Machine-learning estimates, not calculations

Task: estimate the estimated r²SCAN+rVV10 result for Cmcm ScGe2(001) on P63/mmc Os(0001).
Answer: work of separation 3.69 J/m^2

Task: estimate the estimated r²SCAN+rVV10 result for a BAs(100) (F4̄3m)/SiO₂(001) (I4̄2d) stack.
Answer: work of separation 1.82 J/m^2

Q: What does estimated r²SCAN+rVV10 give for a Co₂B(101) (I4/mcm)/VN(100) (Fm3̄m) stack?
A: The work of separation is 2.73 J/m^2.

Task: estimate the estimated r²SCAN+rVV10 result for a Hf₅Si₃(101̄1) (P6₃/mcm)/NiAl(110) (Pm3̄m) stack.
Answer: work of separation 3 J/m^2